Predictions of a model fitted to DFT for possibly hypothetical materials (not calculations):

Task: estimate the ML-DFT-HSE06 result for CH6MgN2O10Re2 in P-1.
Answer: predicted energy band gap 5.19 eV

Q: What does ML-DFT-HSE06 give for GdBi3O6 in P-1?
A: The predicted energy band gap is 3.35 eV.

Task: estimate the ML-DFT-HSE06 result for Sr2AgTcO6 in Cc.
Answer: predicted energy band gap 1.51 eV

Task: estimate the ML-DD-RSH-CAM with spin-orbit coupling result for K3NaMo2O8 in C2/c.
Answer: predicted energy band gap 8.61 eV

Q: What does ML-DFT-HSE06 give for LaCuO2 in P4/mmm?
A: The predicted energy band gap is 1.61 eV.

Q: What does ML-DFT-HSE06 give for fülöppite (Pb3Sb8S15)?
A: The predicted energy band gap is 2.02 eV.

Q: What does ML-DFT-HSE06 give for CrBrF6 in P2_1?
A: The predicted energy band gap is 4.10 eV.

Task: estimate the ML-DFT-HSE06 result for Ba7Br2Cl12 in P-6.
Answer: predicted energy band gap 6.19 eV

Task: estimate the ML-GW (G₀W₀@HSE06) result for CdNiTeSe in R3m.
Answer: predicted energy band gap 0.83 eV

Task: estimate the ML-DFT-HSE06 result for AgV6O15 in P-1.
Answer: predicted energy band gap 0.30 eV

Task: estimate the ML-DFT-HSE06 result for KNa2GdPtBr8 in P2_13.
Answer: predicted energy band gap 3.28 eV

Task: estimate the ML-DD-r2SCANH with spin-orbit coupling result for Ba2As2O7 (barium pyroarsenate) in C2/m.
Answer: predicted energy band gap 7.43 eV

Task: estimate the ML-DFT-HSE06 result for MgP2O6 (magnesium metaphosphate) in C2/m.
Answer: predicted energy band gap 7.53 eV

Task: estimate the ML-PBE0 result for Ca7Co4VO12 in P3m1.
Answer: predicted energy band gap 3.05 eV

Q: What does ML-DFT-HSE06 give for LiSr2ReN4 in P2_1/m?
A: The predicted energy band gap is 2.90 eV.

Q: What does ML-GW (G₀W₀@r2SCAN) give for AuAlSSe in Cc?
A: The predicted energy band gap is 3.10 eV.